A fitted model's guesses for possibly hypothetical materials:

When YbAgAl2 [R-3m] is calculated with ML-DFT (r2SCAN), the heat of formation is -0.40 eV/atom.
We ran ML-r2SCANh on Ta4Nb6Cu15O40 [P1] and found that its heat of formation is -1.96 eV/atom.
We ran ML-r2SCAN+U on Lu2Cu2Se5 [Pbam] and found that its heat of formation is -1.21 eV/atom.
When Ba3AgN [P63/mmc] is calculated with ML-r2SCAN+rVV10, the heat of formation is -0.42 eV/atom.
We ran ML-DFT (r2SCAN) on CaScO(BO3) [P-1] and found that its heat of formation is -3.31 eV/atom.
When ZnAsBrCl3 [P1] is calculated with ML-r2SCAN+rVV10, the heat of formation is -0.95 eV/atom.
We ran ML-r2SCAN+U on Ba3WO6 [P-1] and found that its heat of formation is -2.93 eV/atom.
We ran ML-DFT (r2SCAN) on La3Rh2As2O4 [I4/mmm] and found that its heat of formation is -2.51 eV/atom.
When MnBe2Si2 [I4/mmm] is calculated with ML-DFT (r2SCAN), the heat of formation is 0.06 eV/atom.
When MnCo3GeSi3 [R3] is calculated with ML-DFT (r2SCAN), the heat of formation is -0.27 eV/atom.
We ran ML-r2SCAN0 on La2O2(O2) [P-1] and found that its heat of formation is -3.06 eV/atom.
We ran ML-DFT (r2SCAN) on Tc2V2GeSi [P4mm] and found that its heat of formation is -0.45 eV/atom.
When Mn2VB6 [P6/mmm] is calculated with ML-DFT (r2SCAN), the heat of formation is -0.49 eV/atom.
We ran ML-DFT (r2SCAN) on RuZn2 [P-62m] and found that its heat of formation is -0.01 eV/atom.
When Rb2HfO3 [Pnma] is calculated with ML-r2SCANh, the heat of formation is -2.67 eV/atom.
When ZnGa2S4 (zinc gallium sulfide) [Aem2] is calculated with ML-r2SCAN+rVV10, the heat of formation is -0.86 eV/atom.